Calculated results with some random noise added

Within approximate DFT-HSE06, a pair made of a Mg dopant on a Zn site and a Sn dopant on a Zn site in zincite (ZnO) is found to have an association energy for neutral pair from neutral constituents (isolated defects minus complex) of 0.22 eV.
S on Ge's site next to interstitial H in diamond-cubic Ge [Fd-3m] was studied in approximate DFT-HSE06, where its association energy for neutral pair from neutral constituents (isolated defects minus complex) equals 2.11 eV.
A pair made of a Mg dopant on an Al site and a Si dopant on an Al site in θ-Al2O3 [C2/m] was studied in approximate DFT-HSE06, where its association energy for E_F at midgap (isolated defects minus complex) equals 0.42 eV.
A pair made of an Y dopant on an Al site and interstitial N in wurtzite AlN [P6_3mc] was studied in approximate DFT-HSE06, where its association energy for Y_Al⁰ + N_i⁰ ⇌ (Y_Al–N_i)⁰ (isolated defects minus complex) equals 0.56 eV.
A pair made of a F dopant on an O site and a Ti dopant on a Hf site in zircon-type HfSiO4 was studied in approximate DFT-HSE06, where its association energy for F_O⁰ + Ti_Hf¹⁻ ⇌ (F_O–Ti_Hf)¹⁻ (isolated defects minus complex) equals 0.63 eV.
Within approximate DFT-HSE06, a pair made of a Sc dopant on a Si site and a vanadium dopant on a Si site in 4H-SiC is found to have an association energy for E_F at the CBM (isolated defects minus complex) of -0.84 eV.
A pair made of a Na dopant on a Mg site and a Mg vacancy defect in MgO [Fm-3m] was studied in approximate DFT-HSE06, where its association energy for Na_Mg¹⁻ + Vac_Mg⁰ ⇌ (Na_Mg–Vac_Mg)¹⁻ (isolated defects minus complex) equals 0.72 eV.
A pair made of a La dopant on a Hf site and an Y dopant on a Hf site in HfO2 [Pca2_1] was studied in approximate DFT-HSE06, where its association energy for E_F at the CBM (isolated defects minus complex) equals -0.24 eV.
A vacancy of Te next to a vacancy of Te in ZnTe [F-43m] was studied in approximate DFT-HSE06 (remark: v_Te–v_Te can rearrange into a lower defect; v_Te can rearrange into a lower defect), where its association energy for E_F at the VBM (isolated defects minus complex) equals -1.37 eV.
A pair made of a C dopant on an O site and a Zn dopant on a Ga site in beta-Ga2O3 was studied in approximate DFT-HSE06 (remark: the host may rearrange around C_O–Zn_Ga(+5); C_O–Zn_Ga(+5) may not be converged), where its association energy for C_O⁴⁺ + Zn_Ga¹⁺ ⇌ (C_O–Zn_Ga)⁵⁺ (isolated defects minus complex) equals 4.2 eV.
Within approximate DFT-HSE06, a pair made of a C dopant on an O site and a S dopant on an O site in alpha-quartz SiO2 (remark: C_O–S_O(-2) has rearranged away from the named sites) is found to have an association energy for C_O²⁻ + S_O⁰ ⇌ (C_O–S_O)²⁻ (isolated defects minus complex) of 1.11 eV.
Within approximate DFT-HSE06, a pair made of a substitutional C dopant and a substitutional Sb dopant in diamond cubic Si is found to have an association energy for C_Si⁰ + Sb_Si¹⁺ ⇌ (C_Si–Sb_Si)¹⁺ (isolated defects minus complex) of -0.19 eV.